Estimates, from a fitted model

# ML-estimated volume per atom [Å³]; ML-estimated enthalpy of formation ΔH_f [eV/at.]
Tl2Zn7Te7Se: 29, -0.54
K0.072Na0.528Sr0.4Nb0.61Ti0.39O3: 12.4, -3.0
CuH3C6S2: 13.3, 0.14
C4SiO2: 14.6, -0.70
RhPS4: 21, -0.43
Bi2H2C2Br2N3: 18.0, 0.00
SrGe3P: 22, -0.46
FeN2TeSe2Br5: 29, -0.19
Ag5.95Cs1.05PSe6: 25, -0.35
CuO3SSr2Zn: 15.0, -2.1
Sn2LaBaS6: 24, -1.4
PdAl6ZrTm2Ge4: 18.9, -0.62
Ta4C5: 11.0, -0.63
ReErBa2O6: 14.5, -3.0
Tb6B2C3Br3: 19.2, -1.2
ZnBrH: 21, -0.58